Compound; Space group; Theory; Bulk modulus [GPa]
Rh7Zn16Al2Hf7La3; Pm; ML-r²SCAN+rVV10; 122
ordered GeTe0.75S0.25; R3m; ML-r²SCAN+rVV10; 36.8
intermetallic W8Pd; I4/mmm; ML-r²SCAN; 309
Ta4CN3; P-6m2; ML-r²SCAN; 349